Machine-learning estimates, not calculations

Ni in Fm-3m, Te migration by the vacancy mechanism, fcc, on Ni's site, paired with a vacancy of Ni by ML-estimated r2SCAN -> migration barrier 1.39 eV
anatase TiO2, Hf on the Ti sublattice with substitutional Sn on the Ti site as its nearest neighbour by ML-estimated HSE06 -> binding energy of the neutral pair -0.05 eV
cuprite Cu2O, +3 state of interstitial Fe atoms by ML-predicted r2SCAN -> migration barrier 0.55 eV
zinc-blende ZnS in F-43m, nearest-neighbour configuration of one Mg atom in place of a host Zn atom and Na occupying one Zn site by surrogate HSE06 -> stabilization energy of the pair in Mg_Zn(0) + Na_Zn(-1) + h⁺ → Mg_Zn–Na_Zn(0) 0.09 eV
BN in F-43m, +3 state of Br_N–V_N pair, zinc-blende by ML-r2SCAN -> migration barrier 7.22 eV
SiC in P63mc, Co interstitial in charge state -1, 4H by estimated r2SCAN -> long-range migration barrier 1.82 eV
α-Al2O3, Na substituting for Al beside C substituting for Al by estimated HSE06 -> binding energy of the pair in charge state -3 -0.08 eV
rhombohedral LaAlO3, 1NN complex of one As atom in place of a host O atom with a single Ga atom replacing O by ML-estimated HSE06 (remark: shallow levels aren't counted) -> transition level above valence band (0/-1) 3.45 eV